Properties predicted by machine learning:

Calculations on Ca(001) on Ca-ended CaZrO3(010) (orthorhombic perovskite structure) with ML-r2SCAN+rVV10 with HSE06 band edges yield a Schottky barrier height for electrons of 0.71 eV.

Calculations on a WNi4/β-Ga2O3(010) Schottky junction with ML-r2SCAN with HSE06 band edges (remark: this method failed a lab check) yield a Schottky barrier height for electrons of 0.76 eV.

With an ML model of a learned potential, we obtain for amorphous Si85Nb9Ti6 oxide a ρ of 2.39 g/cm³.

With ML-r²SCAN, we obtain for the (10-11) face of intermetallic Sc2Pd3Ga [P-3m1, no. 164] a workfunction of 3.71 eV.

Calculations on amorphous ZrO2-Nb2O5-Y2O3 (molar ratio 78:17.7:4.3) with ML-r2SCAN with HSE06's shift (remark: a learned potential made the glass; this method failed a lab check) yield a predicted Tauc-plot optical bandgap of 4.43 eV.

With ML-r²SCAN, we obtain for In6Sb17RhO36 [P1, no. 1] a bulk modulus B of 46.3 GPa.

With ML-r2SCANh, we obtain for V3Cr2Sb3As2O20 [R3m, no. 160] a static relative permittivity of 11.5.

With ML-HSE, we obtain for As5H11C15Se2O7 [Pnma, no. 62] a predicted bandgap of 3.18 eV.

Calculations on amorphous La2O3-HfO2-Al2O3-Ta2O5 (molar ratio 42.3:37.4:16.3:4.1) with ML-r2SCAN+rVV10 (remark: a learned potential made the glass) yield a ρ of 6.61 g/cm³.

With ML-r²SCAN, we obtain for the (310) surface of Y5Ir4Ge10 [P4/mbm] a workfunction of 4.07 eV.

With ML-r²SCAN, we obtain for Re7Si14TeP8Os7Rh [P1, no. 1] an effective hole mass of 0.87 m_e.

With ML-r²SCAN, we obtain for a neutral Fe vacancy in FeOF [P21/c] (Fe-rich) an E_f of 7.11 eV.